A fitted model's guesses for known or invented materials

1. rhombohedral CdAlAsS [No. 160]: ML-hybrid DFT (HSE06) predicted least direct gap with spin-orbit coupling 2.03 eV